Estimates from a network trained on simulations for real and hypothetical materials.

With ML-r2SCAN with HSE06 band edges, we obtain for a F-on-O substitution (F_O) in V₃LuLa₂O₁₂ in C2/c, monoclinic (defect formation energy minimized over growth conditions) (remark: further charges may be stable) a ΔHf (EF = E_VBM + Eg/2) of -0.08 eV.
With ML-r2SCAN+rVV10 with HSE06 band edges, we obtain for a P-on-S substitution (P_S) in SnSc₂Ag₂S₆ in C2/m, monoclinic (defect formation energy minimized over growth conditions) (remark: further charges may be stable) a ΔHf (EF = E_VBM + Eg/2) of 2.28 eV.
With an ML model of the study of a defect (r2SCAN, against HSE06's band edges), we obtain for a Se-on-Si substitution (Se_Si) in KSi₂P₃ in C2/c, monoclinic (remark: further charges may be stable) a defect formation energy (DFE) with EF at the center of the band gap, under defect-favoring growth conditions of 2.22 eV.
Calculations on a Mg-on-Si substitution (Mg_Si) in SrSiO₃ in C2/c, monoclinic (defect formation energy minimized over growth conditions) with ML-r2SCAN with HSE06 band edges (remark: further charges may be stable) yield a ΔHf (EF = E_VBM + Eg/2) of 1.77 eV.
Calculations on an interstitial H atom (Hᵢ) in Sn₂CaCs₃Br₉ in Pnma, orthorhombic with an ML model of the study of a defect (r2SCAN+rVV10, against HSE06's band edges) (remark: further charges may be stable) yield a defect formation energy (DFE) with EF at the center of the band gap, under defect-favoring growth conditions of 1.54 eV.
Calculations on a Sb-on-Se substitution (Sb_Se) in AlSe in Fdd2, orthorhombic (defect formation energy minimized over growth conditions) with ML-r2SCAN+rVV10 with HSE06 band edges (remark: further charges may be stable) yield a ΔHf (EF = E_VBM + Eg/2) of 1.02 eV.
With ML-r2SCAN with HSE06 band edges, we obtain for a Po-on-Cd antisite (Po_Cd) in BeCdPo₂ in Pna2₁, orthorhombic (defect formation energy minimized over growth conditions) (remark: further charges may be stable) a ΔHf (EF = E_VBM + Eg/2) of 1.47 eV.
With an ML model of the study of a defect (r2SCAN, against HSE06's band edges), we obtain for an interstitial Co atom (Coᵢ) in Ga₂O₃ in C2/m, monoclinic (remark: further charges may be stable) a defect formation energy (DFE) with EF at the center of the band gap, under defect-favoring growth conditions of 1.41 eV.